Estimates, from a fitted model

# ML-estimated bandgap [eV]; ML-estimated characteristic Debye temperature [K]; ML-estimated coefficient of linear thermal expansion [10⁻⁶/K]; ML-estimated formation enthalpy [eV/atom]; ML-estimated bulk modulus [GPa]
Tl0.665Ga0.6159B0.0191Ge0.36S2, 2.72 199 13 -0.67 27
SnLa2Li2S6, 2.41 280 15 -1.72 47
Sn4Co3CaS12 [Im-3], 1.09 325 12 -0.70 67
Sb7S5H11, 1.95 182 21 -0.02 13
Mo5S2I6, 1.46 140 22 -0.50 21
Rb2.25Tl0.75Ta2AsS11, 2.04 189 23 -0.84 21
Ag0.96Li0.04IrS2 [P21/m], 1.19 202 7.7 -0.35 90
CdIn4As4Se, 0.50 222 5.5 -0.36 57
PdS1.07Te0.93 [C2/c], 0.60 221 9 -0.28 57
Cu1.42Zn0.5O0.78N0.3, 1.74 281 10 -0.55 110
Cs2Cd0.22Hg5.78S7, 1.65 147 17 -0.54 37
BaAg6B4O10, 2.56 250 16 -1.65 67
GaP0.8Sb0.2, 1.79 389 5.4 -0.43 80
Ag0.92Cu0.08InSe2, 1.26 173 5.3 -0.47 45
Eu2YNbO6, 1.86 407 9 -3.46 130
Cs3Sb1.3Bi0.7Cl9 [P321], 2.80 147 34 -1.59 14